Estimates, from a fitted model

Table. ML-estimated band gap [eV].
YCu2InS5 | 1.5
Al0.05La0.95CaPO | 1.6
Cu2ZnSn0.15Ge0.85S4 | 2.0
ZnCu1.58Ag0.42SnS4 | 1.5
Ba4SnAs4 | 0.69
GaLaCdS4 | 3.0
CaKSb | 1.4
GeS0.9Se0.1 | 1.5
Cd3As1.5P0.5 (P42/nmc) | 0.14
(H3O)KTeO4 | 4.0
ZrZnS3 | 2.1
NaYTaVO7 | 3.2
Si0.89Ge0.11 (Ia-3) | 0.55
Li0.5GePb1.75S3.46O0.54 | 2.2
P2N | 1.1
Co2(OH)3F | 3.6
Sr0.94Ba0.06Co2O2 | 1.1
Ga0.1In0.9P | 1.5
In0.2P1.8Pt (Pa-3) | 0.55
Na2GeTe3 | 1.0
Na3Ta2H9S6O23 | 4.8
ScH8O3F6 (P21/c) | 8.4
Sr2CaN2 | 1.8
CaGe0.57Si0.43P2 | 1.9
LiSn2Sb3 | 0.25
SrLi2GeSe4 | 2.5
Al0.96Cu1.04S2.7 | 1.9
Ba3Sm2P4Se16 | 2.2
KCdS3C3N3 (P21/c) | 4.0
Hf0.85Ge0.15Zr2Se6 | 1.0
PbCl0.75F1.25 | 5.0
Na0.4Rb0.6AsSe2 | 1.8